# Neural-network predictions

Calculations on the Nb/AlP(001) interface with ML-DFT (r2SCAN) yield an interface energy of 0.17 J/m². Calculations on the Zr2Ga/diamond(111) interface with ML-DFT (r2SCAN) yield an interface energy of 2.53 J/m². Calculations on the Y5Ge3/BeTe(110) interface with ML-DFT (r2SCAN) yield an interface energy of -0.66 J/m². Calculations on the HfNi2Si2/Cd2SeTe(001) interface with ML-DFT (r2SCAN) yield an interface energy of 0.91 J/m². Calculations on the HfZn2/Ge(100) interface with ML-DFT (r2SCAN) yield an interface energy of 0.47 J/m². With ML-DFT (r2SCAN), we obtain for the GdB6/Ge(111) interface an interface energy of 0.94 J/m². Calculations on the Mo3Os/ZnO(0001) interface with ML-DFT (r2SCAN) yield an interface energy of 0.78 J/m². With ML-DFT (r2SCAN), we obtain for the Zr3In/InAlAs2(110) interface an interface energy of -0.14 J/m². With ML-DFT (r2SCAN), we obtain for the Ta/α-Ga2O3(11-20) interface an interface energy of -3.19 J/m². Calculations on the RuGa/CdTe(001) interface with ML-DFT (r2SCAN) yield an interface energy of 0.79 J/m². With ML-DFT (r2SCAN), we obtain for the Nb3Ir/Ga2AsSb(001) interface an interface energy of 0.86 J/m². With ML-DFT (r2SCAN), we obtain for the ZrPt3/AlP(110) interface an interface energy of 0.80 J/m². Calculations on TaC on GaN(000-1) with ML-DFT (r2SCAN) yield an interface energy of -0.25 J/m². Calculations on PtGe2 on α-Ga2O3(0001) with ML-DFT (r2SCAN) yield an interface energy of 1.28 J/m². With ML-DFT (r2SCAN), we obtain for the CaSi/AlP(001) interface an interface energy of -0.05 J/m². Calculations on the ZrPt3/SiGe(110) interface with ML-DFT (r2SCAN) yield an interface energy of 0.48 J/m². Calculations on the Y5Sn3/SiGe(100) interface with ML-DFT (r2SCAN) yield an interface energy of -0.10 J/m². With ML-DFT (r2SCAN), we obtain for ScRh on Si(001), with segregated Ba an interface energy of 0.37 J/m². Calculations on Mg2Cu on 6H-SiC(0001) with ML-DFT (r2SCAN) yield an interface energy of 1.47 J/m². With ML-DFT (r2SCAN), we obtain for RhTe on 4H-SiC(000-1) an interface energy of 0.76 J/m². With ML-DFT (r2SCAN), we obtain for TiAl on 3C-SiC(001) an interface energy of 1.72 J/m². Calculations on Pt3Si on β-Ga2O3(001) with ML-DFT (r2SCAN) yield an interface energy of 1.12 J/m². Calculations on TaTe2 on O-terminated diamond(110) with ML-DFT (r2SCAN) yield an interface energy of -0.09 J/m². Calculations on the LaSi2/H-terminated diamond(100) interface with ML-DFT (r2SCAN) yield an interface energy of 0.99 J/m².